Surrogate-model predictions for known or invented materials:

ZrZn on InGaAs2(110) by ML-r2SCAN → energy per unit interface area -0.16 J m-2
K<sub>2</sub>Ba<sub>3</sub>S<sub>4</sub> (Ibam) by ML-r2SCAN+rVV10 → CBM effective mass 0.59 m_0
AgMgInS3 (Cm), (010) surface by ML-r2SCAN+rVV10 → surface energy σ 0.61 J m-2
bismuth-II, single tungsten impurity atom by ML-r2SCAN+rVV10 → enthalpy of solution from the pure element 3.55 eV
TiRu on AlAs(110) by ML-r2SCAN → energy per unit interface area 1.29 J m-2
Ni3Sc (Pm-3m), Ni migration by the vacancy mechanism, path: the easiest by ML-r2SCAN on a learned potential's paths → migration energy ΔE<sub>m</sub> 1.05 eV
Ac<sub>5</sub>Nb<sub>2</sub>O<sub>12</sub> (C2/m) by ML-HSE06 → estimated bandgap energy 1.70 eV
MnPt<sub>7</sub>S<sub>8</sub> (P-4), (121)-oriented surface by ML-r2SCAN → surface energy σ 0.95 J m-2
glassy Al<sub>0.8</sub>Ti<sub>0.15</sub>Zn<sub>0.05</sub>O<sub>1.55</sub> by ML-r2SCAN (remark: a learned potential made the glass) → static dielectric constant ε<sub>0</sub> 10.9
Ir<sub>4</sub>Pt<sub>2</sub>GaGe (P4/mmm) by ML-r2SCAN → bulk modulus K 279 GPa
HfMoSb (I4/mmm) by ML-r2SCAN → modulus of elasticity in shear 49 GPa
AlAsSb (81.25% Sb)–CdSSe (50% Se) heterointerface (substrate: InAs(110)) by ML-HSE06 + spin-orbit coupling (remark: this method failed a lab check) → conduction band discontinuity ΔE<sub>c</sub> (positive if higher in the second layer) -1.23 eV